A fitted model's guesses for possibly hypothetical materials (not first-principles results):

1. amorphous Si59La31Zr10 oxide: ML-r2SCAN+rVV10 (remark: a learned potential made the glass) density 4.1 g/cm³